# Learned estimates of DFT results for materials that may not exist

Calculations on a molybdenum(110) coating on ilmenite-type zinc metatitanate (0001) with ML-r²SCAN+rVV10 with HSE06 band edges yield an n-type SBH of 1.08 eV.
Calculations on a platinum(111) coating on cubic perovskite-type potassium tantalate (110) with ML-r²SCAN+rVV10 with HSE06 band edges yield an n-type SBH of 0.33 eV.
Calculations on a ruthenium aluminide (110) coating on Si-ended X1 oxyorthosilicate-type lanthanum oxyorthosilicate (010) with ML-r²SCAN+rVV10 with HSE06 band edges yield an n-type SBH of 2.21 eV.
Calculations on a lanthanum(111) coating on wurtzite-type gallium nitride (112̄0) with ML-r²SCAN+rVV10 with HSE06 band edges yield an n-type SBH of 1.08 eV.
With ML-r²SCAN+rVV10 with HSE06 band edges, we obtain for a platinum(111) coating on titanium dioxide (110) (brookite type) an n-type SBH of 0.83 eV.
With ML-r²SCAN+rVV10 with HSE06 band edges, we obtain for a lanthanum(111) coating on Zr-ended orthorhombic perovskite-type calcium zirconate (010) an n-type SBH of 1.01 eV.
Calculations on a palladium(111) coating on Sr-ended orthorhombic perovskite-type strontium hafnate (010) with ML-r²SCAN+rVV10 with HSE06 band edges yield an n-type SBH of 3.20 eV.
With ML-r²SCAN+rVV10 with HSE06 band edges, we obtain for an indium(101) coating on ilmenite-type magnesium titanate (0001) an n-type SBH of 1.50 eV.
Calculations on a CuZn(110) coating on silica(110) (rutile type) with ML-r²SCAN+rVV10 with HSE06 band edges yield an n-type SBH of 3.31 eV.
With ML-r²SCAN+rVV10 with HSE06 band edges, we obtain for a cobalt aluminide (110) coating on orthorhombic perovskite-type lanthanum gallate (120) an n-type SBH of 2.23 eV.
Calculations on a niobium(110) coating on scheelite-type strontium molybdate (112) with ML-r²SCAN+rVV10 with HSE06 band edges yield an n-type SBH of 0.70 eV.
Calculations on a tantalum(110) coating on orthorhombic perovskite-type calcium stannate (001) with ML-r²SCAN+rVV10 with HSE06 band edges yield an n-type SBH of 0.15 eV.
With ML-r²SCAN+rVV10 with HSE06 band edges, we obtain for a nickel monoaluminide (110) coating on SnO2-ended cubic perovskite-type barium stannate (001) an n-type SBH of -0.31 eV.
With ML-r²SCAN+rVV10 with HSE06 band edges, we obtain for a zirconium(0001) coating on Zr-ended orthorhombic perovskite-type strontium zirconate (010) an n-type SBH of 1.03 eV.
With ML-r²SCAN+rVV10 with HSE06 band edges, we obtain for RuAl(110) on Li2SiO3(100) (lithium metasilicate structure) an n-type SBH of 3.16 eV.
With ML-r²SCAN+rVV10 with HSE06 band edges, we obtain for Tl(0001) on WO3(001) (monoclinic tungsten trioxide structure) an n-type SBH of 0.28 eV.
Calculations on a nickel(111) coating on olivine-type magnesium orthosilicate (100) with ML-r²SCAN+rVV10 with HSE06 band edges yield an n-type SBH of 3.57 eV.
With ML-r²SCAN+rVV10 with HSE06 band edges, we obtain for Fe(110) on NaCl(110) (rock salt structure) an n-type SBH of 2.21 eV.
Calculations on a cobalt aluminide (110) coating on rock salt-type calcium oxide (110) with ML-r²SCAN+rVV10 with HSE06 band edges yield an n-type SBH of 1.98 eV.
With ML-r²SCAN+rVV10 with HSE06 band edges, we obtain for a thallium(0001) coating on fluorite-type barium fluoride (111) an n-type SBH of 3.01 eV.
With ML-r²SCAN+rVV10 with HSE06 band edges, we obtain for Pd(001) on Al2O3(100) (β-gallia structure) an n-type SBH of 3.07 eV.
With ML-r²SCAN+rVV10 with HSE06 band edges, we obtain for Ru(0001) on YF3(010) (β-YF3 structure) an n-type SBH of 3.81 eV.
With ML-r²SCAN+rVV10 with HSE06 band edges, we obtain for a rhodium(111) coating on rock salt-type scandium nitride (001) an n-type SBH of 0.10 eV.
Calculations on Al(001) on Ti-ended PbTiO3(100) (tetragonal perovskite structure) with ML-r²SCAN+rVV10 with HSE06 band edges yield an n-type SBH of 0.39 eV.
With ML-r²SCAN+rVV10 with HSE06 band edges, we obtain for a palladium(111) coating on ilmenite-type zinc metatitanate (101̄4) an n-type SBH of 1.91 eV.
Calculations on Ag(001) on Li-ended LiAlO2(101) (γ-LiAlO2 structure) with ML-r²SCAN+rVV10 with HSE06 band edges yield an n-type SBH of 2.90 eV.
With ML-r²SCAN+rVV10 with HSE06 band edges, we obtain for a palladium(001) coating on orthorhombic perovskite-type lanthanum gallate (100) an n-type SBH of 2.60 eV.
Calculations on an aluminum(111) coating on orthorhombic perovskite-type lanthanum scandate (100) with ML-r²SCAN+rVV10 with HSE06 band edges yield an n-type SBH of 1.70 eV.
Calculations on a titanium nitride (001) coating on zircon-type yttrium orthovanadate (100) with ML-r²SCAN+rVV10 with HSE06 band edges yield an n-type SBH of 0.15 eV.
With ML-r²SCAN+rVV10 with HSE06 band edges, we obtain for a lanthanum(001) coating on wurtzite-type zinc oxide (112̄0) an n-type SBH of -0.28 eV.
Calculations on a CuPd(110) coating on ilmenite-type magnesium titanate (101̄4) with ML-r²SCAN+rVV10 with HSE06 band edges yield an n-type SBH of 1.49 eV.
Calculations on a rhodium(111) coating on gallium oxide (0001) (corundum type) with ML-r²SCAN+rVV10 with HSE06 band edges yield an n-type SBH of 2.14 eV.